Surrogate-model predictions

| crystal | functional | remark | result |
|---|---|---|---|
| Sr2TiO4(110) covered by FeCo(110) | ML-predicted r²SCAN+rVV10 | this method failed a lab check: work of separation | ideal work of separation (W_sep) 1.32 J m⁻² |
| TaSe3(001) covered by CrO2(101) | ML-predicted r²SCAN+rVV10 | - | ideal work of separation (W_sep) 0.68 J m⁻² |
| InP(110) covered by Co2MnAl(100) | ML-predicted r²SCAN+rVV10 | this method failed a lab check: work of separation | ideal work of separation (W_sep) 2.41 J m⁻² |
| Ti9Se2(010) covered by In(001) | ML-predicted r²SCAN+rVV10 | - | ideal work of separation (W_sep) 1.91 J m⁻² |
| Sr2PdO3(001) covered by Ge4As2Te7(0001) | ML-predicted r²SCAN+rVV10 | - | ideal work of separation (W_sep) 0.44 J m⁻² |
| ZrW2(111) covered by B13C2(0001) | ML-predicted r²SCAN+rVV10 | - | ideal work of separation (W_sep) 6.2 J m⁻² |
| AlInAs2(100) [zincblende (110)] covered by Nb3S4(10-10) | ML-predicted r²SCAN+rVV10 | this method failed a lab check: work of separation | ideal work of separation (W_sep) 1.07 J m⁻² |
| MnF2(101) covered by NbGa3(101) | ML-predicted r²SCAN+rVV10 | this method failed a lab check: work of separation | ideal work of separation (W_sep) 1.08 J m⁻² |
| Zr5Te6(11-20) covered by Co2B(110) | ML-predicted r²SCAN+rVV10 | - | ideal work of separation (W_sep) 3.44 J m⁻² |
| I41/amd MoB(001) on Fm-3m Li2Se(111) | ML-predicted r²SCAN+rVV10 | this method failed a lab check: work of separation | ideal work of separation (W_sep) 0.63 J m⁻² |
| NiAl(110)/CeO2(110) | ML-predicted r²SCAN+rVV10 | this method failed a lab check: a work of adhesion's change between two substrates | separation work 1.54 J m⁻² |
| CaAg(010) covered by Co2MnSi(211) | ML-predicted r²SCAN+rVV10 | - | ideal work of separation (W_sep) 2.46 J m⁻² |
| Zr(0001)/C54-type TiSi2(010) | ML-predicted r²SCAN+rVV10 | this method has passed no lab check, and failed one on pairs that react | separation work 3.74 J m⁻² |
| P4/mmm Ba2Nb5O9(001) on Fm-3m TbTe(100) | ML-predicted r²SCAN+rVV10 | - | ideal work of separation (W_sep) 1.85 J m⁻² |
| Fm-3m Pt(110) on R-3m LiCoO2(10-14) | ML-predicted r²SCAN+rVV10 | this method failed a lab check: work of separation | ideal work of separation (W_sep) 1.98 J m⁻² |
| ZnGa2Te4(100) covered by BaMgF4(010) | ML-predicted r²SCAN+rVV10 | - | ideal work of separation (W_sep) 0.17 J m⁻² |